formula  symmetry  case  functional  remark  result
BaSrS2  R-3m  C on S's site  ML-hybrid DFT (HSE06)  further charges may be stable  charge-state transition level (0/-) referenced to the VBM 2.42 eV
Ca₃SiO  Imma  N_O  ML-hybrid DFT (HSE06)  further charges may be stable  charge-state transition level (+/0) referenced to the VBM 0.01 eV
Ag2In2TeSe3  C2  interstitial H  ML-r2SCAN+rVV10 with HSE06 band edges  further charges may be stable  charge-state transition level (+/0) referenced to the VBM 0.91 eV
glassy La₂O₃-BaO (molar ratio 92.3:7.7)  -  -  ML-r2SCAN+rVV10  a learned potential made the glass  formation energy relative to the pure elements -3.62 eV atom⁻¹
Nb₂Mg₂O₇  R3  V_Nb  ML-r2SCAN with HSE06 band edges  further charges may be stable  charge-state transition level (0/-) referenced to the VBM 2.16 eV
beta-Co  -  dilute-limit Ni incorporation  ML-DFT (r2SCAN)  -  solution energy E_sol (elemental solute reference) 0.11 eV
TiBi₁₂O₂₀  I23  Bi_Ti, in the growth that favours it most  ML-r2SCAN with HSE06 band edges  further charges may be stable  ΔH_f (E_F = E_VBM + E_g/2) 0.71 eV
glassy Co₄₂Fe₃₀N₁₉Zr₉  -  -  ML-DFT (r2SCAN)  a learned potential made the glass; the modulus is about 15% above a fully relaxed glass's  Young's modulus E 151 GPa
Au₂Pd₃Se  Cmce  neutral V_Au, Au-rich  ML-DFT (r2SCAN)  -  defect formation energy 0.62 eV
Sc  P63/mmc  dilute Y solute  ML-DFT (r2SCAN)  -  solution energy E_sol (elemental solute reference) 0.40 eV
SrTiSiO5  C2/c  N on O's site, in the growth that favours it most  ML-r2SCAN with HSE06 band edges  further charges may be stable  ΔH_f (E_F = E_VBM + E_g/2) 2.15 eV
In₃Sc₅Mg₄S₁₆  P1  -  ML-hybrid DFT (HSE06)  -  estimated electronic band gap 2.78 eV
Pt₂PdNi₉  P4/mmm  -  ML-DFT (r2SCAN)  -  estimated electronic band gap 0.00 eV
Al₄BeMgC₄  P4₂/mbc  -  ML-DFT (r2SCAN)  -  ΔE_f -0.12 eV atom⁻¹
Fe3AlSi2P  Pmma  -  ML-DFT (r2SCAN)  -  estimated electronic band gap 0.00 eV
amorphous Ca68Ge17Ga15 oxide  -  -  ML-r2SCAN+rVV10  a learned potential made the glass  formation energy relative to the pure elements -2.73 eV atom⁻¹